Machine-learning estimates, not calculations

Task: estimate the ML-r2SCAN+rVV10 result for tetragonal AgGaSe<sub>2</sub>(110) on an orthorhombic LaInO<sub>3</sub>(100) substrate.
Answer: work of separation 1.08 J m⁻²